Properties predicted by machine learning (not first-principles results)

| crystal | space group | case | theory | result |
|---|---|---|---|---|
| CuPSb$_{14}$Te$_{24}$ | I$\bar{4}$m2 | - | ML-r2SCAN+rVV10 | Young's modulus 37.5 GPa |
| C24H24N2O8 | C2/m | - | ML-r2SCAN+rVV10 shifted to the HSE06 gap | direct absorption at 589 nm 0.0 per μm |
| As$_{2}$FeNi$_{3}$P$_{2}$Ra$_{2}$ | P$\bar{4}$m2 | - | ML-r2SCAN meta-GGA | resistivity times mean free path along best axis 16.9 ×10⁻¹⁶ Ω m² |
| potassium barium yttrium fluoride KBaYF$_{6}$ | P$\bar{6}$ | - | ML-r2SCAN meta-GGA | distance to the next valence band 0.000 eV |
| ytterbium hafnium iron phosphide YbHf$_{4}$Fe$_{7}$P$_{5}$ | Pnma | - | ML-r2SCAN meta-GGA | interband ε2 (3 eV) 14.7 |
| CaO$_{7}$RuSiSrY | Pc | - | ML-r2SCAN meta-GGA | electronic polarisability 18.4 Å³ per formula unit |
| gallium aluminum antimonide GaAl$_{7}$Sb$_{8}$ | P3m1 | - | ML-r2SCAN meta-GGA | hole polaron mass 0.47 m_e |
| C15H11NO3 | P-1 | - | ML-r2SCAN+U | highest phonon frequency 3246 cm-1 |
| LiF | Pm-3m | - | ML-r2SCAN shifted to the HSE06 gap | onset of direct absorption at 10 per μm 10.20 eV |
| strontium magnesium fluoride Sr$_{6}$Mg$_{7}$F$_{26}$ | Immm | - | ML-HSE06 hybrid DFT | birefringence 0.006 |
| sodium calcium uranium sulfide Na$_{2}$CaUS$_{4}$ | I$\bar{4}$m2 | - | ML-r2SCAN shifted to the HSE06 gap | onset of direct absorption at 10 per μm 3.36 eV |
| mercury manganese indium selenide HgMnIn$_{4}$Se$_{8}$ | P$\bar{4}$ | - | ML-r2SCAN meta-GGA | largest atomic moment 4.4 μB |
| calcium iridium platinum germanide CaIrPtGe$_{2}$ | P4/nmm | - | ML-r2SCAN meta-GGA | cohesive energy with spin-orbit coupling 5.03 eV/atom |
| CaYMgTaO6 | Pc | - | ML-r2SCAN shifted to the HSE06 gap | refractive index at long wavelengths 1.96 |
| C$_{5}$H$_{6}$Ti$_{3}$NaO$_{7}$ | P2$_{1}$/m | (100)-oriented surface, from the bulk band edges | ML-r2SCAN+rVV10 | electron affinity 3.06 eV |
| manganese iron gold selenide MnFeAu$_{2}$Se$_{4}$ | Pna2$_{1}$ | - | ML-r2SCAN+rVV10 | highest longitudinal phonon frequency at gamma 279 cm-1 |
| C15 Ni$_{2}$Yb | - | - | ML-r2SCAN meta-GGA | interband ε2 (2 eV) 20.5 |
| silver gallium aluminum selenide Ag$_{3}$Ga$_{2}$AlSe$_{6}$ | I$\bar{4}$ | T = 300 K | ML-r2SCAN meta-GGA | four phonon percent of heat carrying phonons scattering 30.9 |
| titanium nickel carbide Ti$_{6}$NiC$_{4}$ | C2/m | - | ML-r2SCAN meta-GGA | resistivity times mean free path along worst axis 42.0 ×10⁻¹⁶ Ω m² |
| barium ytterbium niobium oxide Ba$_{2}$YbNbO$_{6}$ | Pnnm | - | ML-r2SCAN meta-GGA | cohesive energy with spin-orbit coupling 6.27 eV/atom |
| AgMgInGa intermetallic | F$\bar{4}$3m | - | ML-r2SCAN meta-GGA | reflectance (dip in reflectance) 73.4 % |
| H$_{20}$N$_{20}$Rh$_{2}$ | P$\bar{1}$ | - | ML-r2SCAN+rVV10 | hydrostatic bulk modulus 21 GPa |
| FeCu5Si2Ni | P2/m | - | ML-r2SCAN meta-GGA | longitudinal sound speed 5.54 km/s |
| Nb$_{2}$Mn$_{3}$Ga intermetallic | Cmmm | - | ML-r2SCAN meta-GGA | cohesive energy 4.35 eV/atom |